Estimated by a model fitted to DFT

## diamond cubic Si (space group Fd-3m), one Ni atom in an interstitial position and one Ag atom in place of a host Si atom on neighbouring sites
estimated HSE06 results
binding energy (positive if they attract) (Ag_Si(-1) + Ni_i(0) → Ag_Si–Ni_i(-1)): 0.9 eV

## wurtzite AlN, Be at a site normally held by Al directly beside a single C interstitial
ML-predicted HSE06 results
energy gain upon Be_Al(-1) + C_i(+2) → Be_Al–C_i(+1): 3.03 eV

## 4H-SiC, nearest-neighbor pair of sulfur on the silicon site and fluorine on the carbon site
ML-predicted HSE06 results
neutral-state association energy: 2.89 eV

## monoclinic HfO2 (space group P21/c), first-neighbour pair formed by Mg occupying one Hf site and the Na_Hf substitutional defect
ML-predicted HSE06 results
charge-conserving binding energy for Mg_Hf(-2) + Na_Hf(-3) → Mg_Hf–Na_Hf(-5): -1.1 eV

## c-In2O3, Ga in place of one O atom next to a La_In substitution
ML-predicted HSE06 results
binding energy (positive if they attract) (Fermi level at the host's own trapped hole's level): 0.21 eV

## zinc-blende InP, first-neighbour pair formed by the Ta-on-In substitution and Ge on the In sublattice
ML-predicted HSE06 results
association energy for Ge_In(+1) + Ta_In(+1) → Ge_In–Ta_In(+2): -0.26 eV

## theta-Al2O3 (space group C2/m), Mg_Al-Sr_Al pair
surrogate HSE06 results
charge-neutral pair binding energy: 0.97 eV

## β-Ga2O3, Si_O substitutional defect as a nearest neighbour of Zn occupying one Ga site
ML-predicted HSE06 results
binding energy of the +3 complex: 2.38 eV

## wurtzite GaN (space group P63mc), Mn on Ga's site next to interstitial vanadium (V, which isn't a vacancy)
ML-predicted HSE06 hybrid DFT results
binding energy Eb (isolated defects minus complex) for (Mn_{Ga}-vanadium_{i})^3+ from Mn_{Ga}^0 + vanadium_{i}^3+: 0.64 eV

## α-quartz SiO2 (space group P3221), H interstitial beside Sc replacing a Si atom
ML-predicted HSE06 results
charge-conserving binding energy for Sc_Si(-1) + H_i(-1) → Sc_Si–H_i(-2): -0.54 eV

## rutile GeO2, substitutional Ga on the Ge sublattice next to a Li atom occupying a Ge site
ML-estimated HSE06 results
energy lowering upon pairing, Ga_Ge(-1) + Li_Ge(-2) → Ga_Ge–Li_Ge(-3): -0.51 eV

## monoclinic ZrO2, first-neighbour pair formed by substitutional S on the O site and an empty Zr lattice site
ML-estimated HSE06 results
neutral complex dissociation energy: 5.05 eV

## zinc-blende GaAs, Fe replacing a Ga atom paired with the Ga vacancy
surrogate HSE06 results
binding energy (positive if they attract) (Fermi level at the valence band's top): 0.34 eV